ML-r2SCAN, quasi-harmonic to first order gives Hf14Ga3AsP3C7 (P-6m2) a mean linear thermal expansion at 300 K by r2SCAN of 6.9 10⁻⁶/K.
ML-r2SCAN predicts that Sc3Se2Si (P2/c) has a mean linear thermal expansion at 300 K of 11.2 ppm/K.
ML-r2SCAN, quasi-harmonic to first order predicts that F4HoNa (P4/nbm) has a mean linear thermal expansion at 300 K by r2SCAN of 21.1 10⁻⁶/K.
ML-r2SCAN gives Li2NbBrN2 (P1) a mean linear thermal expansion at 300 K of 17.7 ppm/K.
ML-r2SCAN, quasi-harmonic to first order predicts that CoIr6Ru (P4/mmm) has a mean linear thermal expansion at 300 K by r2SCAN of 7.2 10⁻⁶/K.
ML-r2SCAN, quasi-harmonic to first order predicts that Cu13Mg3 (P4/mmm) has a mean linear thermal expansion at 300 K by r2SCAN of 16.5 10⁻⁶/K.
ML-r2SCAN predicts that pirquitasite (Ag2S4SnZn) (I-4) has a mean linear thermal expansion at 300 K of 6.4 ppm/K.
ML-r2SCAN, quasi-harmonic to first order gives TiAl2Ge (Cmcm) a mean linear thermal expansion at 300 K by r2SCAN of 12.9 10⁻⁶/K.
ML-r2SCAN, quasi-harmonic to first order predicts that AcZrNbO6 (P-31c) has a mean linear thermal expansion at 300 K by r2SCAN of 5.9 10⁻⁶/K.
ML-r2SCAN gives Pt14TiV (P4/mmm) a mean linear thermal expansion at 300 K of 9.1 ppm/K.
ML-r2SCAN predicts that BC2CsO6 (I-42d) has a mean linear thermal expansion at 300 K of 17.0 ppm/K.
ML-r2SCAN, quasi-harmonic to first order gives Ag4Mg (I4/m) a mean linear thermal expansion at 300 K by r2SCAN of 20.1 10⁻⁶/K.
ML-r2SCAN predicts that Co3HfSi4 (P2_1/m) has a mean linear thermal expansion at 300 K of 8.0 ppm/K.
ML-r2SCAN predicts that AgBi2Ho (P4/nmm) has a mean linear thermal expansion at 300 K of 17.9 ppm/K.
ML-r2SCAN, quasi-harmonic to first order gives F4Fe2Li3 (P-3m1) a mean linear thermal expansion at 300 K by r2SCAN of 30.7 10⁻⁶/K.
ML-r2SCAN, quasi-harmonic to first order predicts that Sc5Pd6Ag4Si16 (F-43m) has a mean linear thermal expansion at 300 K by r2SCAN of 11.7 10⁻⁶/K.